At the ML-r²SCAN+rVV10 with HSE06 band edges level, orthorhombic Pb3O4(110) on a chalcopyrite AgInTe2(110) substrate shows a valence band offset of Pb3O4 with respect to AgInTe2 of -1.19 eV.
At the ML-r²SCAN+rVV10 with HSE06 band edges level, tetragonal TmOI(001) on a rhombohedral Sb2Te3(0001) substrate (remark: 4f levels left out) shows a valence band offset of TmOI with respect to Sb2Te3 of -1.94 eV.
According to ML-r²SCAN+rVV10 with HSE06 band edges, cubic MgSe(100) on a c-BN(110) substrate has a valence band offset of MgSe with respect to BN of 2.27 eV.
According to ML-r²SCAN+rVV10 with HSE06 band edges, Fm-3m CsH(100) on Pnma GeS(100) has a valence band offset of CsH with respect to GeS of 0.64 eV.
According to ML-r²SCAN+rVV10 with HSE06 band edges, cubic SnTe(100) on an orthorhombic RuGa2(010) substrate has a valence band offset of SnTe with respect to RuGa2 of -0.16 eV.
At the ML-r²SCAN+rVV10 with HSE06 band edges level, P63cm YInO3(11-20) on Fd-3m Si(111), fit 2 shows a valence band offset of YInO3 with respect to Si of -2.74 eV.
According to ML-r²SCAN+rVV10 with HSE06 band edges, I4/mmm SrO2(001) on Fd-3m Gd2Ti2O7(110) (remark: 4f levels left out) has a valence band offset of SrO2 with respect to Gd2Ti2O7 of 0.85 eV.
According to ML-r²SCAN+rVV10 with HSE06 band edges, cubic SnTe(100) on a cubic GeTe(100) substrate has a valence band offset of SnTe with respect to GeTe of 0.09 eV.
At the ML-r²SCAN+rVV10 with HSE06 band edges level, Fm-3m MgO(100) on R-3m RbHoO2(0001) (remark: 4f levels left out) shows a valence band offset of MgO with respect to RbHoO2 of -4.11 eV.
At the ML-r²SCAN+rVV10 with HSE06 band edges level, antiperovskite K3OI(100) on a trigonal ZrS2(0001) substrate shows a valence band offset of K3OI with respect to ZrS2 of 0.69 eV.
At the ML-r²SCAN+rVV10 with HSE06 band edges level, P42/mnm SnO2(110) on Aea2 Si2CN4(100) shows a valence band offset of SnO2 with respect to Si2CN4 of -1.43 eV.
According to ML-r²SCAN+rVV10 with HSE06 band edges, CaFe2O4-type SrY2O4(001) on an orthorhombic Rb2S5(001) substrate has a valence band offset of SrY2O4 with respect to Rb2S5 of -1.04 eV.